Estimated by a model fitted to DFT

{"formula": "wurtzite AlN", "case": "tantalum interstitial migration, 1+ charge state", "xc": "estimated r2SCAN", "migration barrier [eV]": 1.77}
{"formula": "corundum (Al2O3)", "case": "defect pair of a tin-on-aluminum substitution and a strontium-on-aluminum substitution (Sn_Al–Sr_Al)", "xc": "ML-HSE06", "Eb for neutral pair from neutral constituents (positive if bound) [eV]": 5.43}
{"formula": "zinc-blende ZnSe", "sg": "F-43m", "case": "N on Se's site next to Si on Zn's site", "xc": "estimated HSE06", "Eb for (N_Se-Si_Zn)[−] from N_Se[−] + Si_Zn[0] (positive if bound) [eV]": 0.68}
{"formula": "ZrSiO4", "sg": "I41/amd", "case": "F on O's site next to Zn on Si's site", "xc": "ML-HSE06", "remark": "shallow levels aren't counted", "transition level ε(2+/+) measured from the VBM [eV]": 0.16}